MgZn2InO4 (space group I-42m) by ML-r2SCAN meta-GGA => states at Fermi level 0.130 per eV per atom
Cmcm indium(I) bromide (010) on F-43m indium arsenide (110), coincidence cell 2 by ML-r²SCAN+rVV10 => shortest distance across 2.83 Å
Pd<sub>2</sub>Nd<sub>2</sub>O<sub>5</sub> (space group P4<sub>2</sub>/m, no. 84) by ML-HSE06 hybrid DFT (remark: 4f levels left out) => predicted least direct gap with spin-orbit coupling 2.94 eV
AuAg<sub>3</sub>La (space group P2<sub>1</sub>/m, no. 11) by ML-r2SCAN meta-GGA => least unscreened plasma energy over polarisations 3.36 eV
RaC<sub>2</sub>O<sub>6</sub> (space group P-31m, no. 162) by ML-r²SCAN shifted to the HSE06 gap => predicted onset above band gap 0.403 eV
Rb<sub>2</sub>FeSe<sub>2</sub>O<sub>6</sub> (space group R-3m, no. 166) by ML-r²SCAN+U => largest atomic moment 3.77 μB
LiBaAs (space group P4/nmm), Ba vacancy, in the growth that favours it most by ML-r²SCAN with HSE06 band edges (remark: further charges may be stable) => formation energy with Fermi level at valence band top (charge 0) 2.58 eV
CuSb (space group Pnma, no. 62) by ML-r2SCAN meta-GGA => longitudinal sound speed 3.78 km/s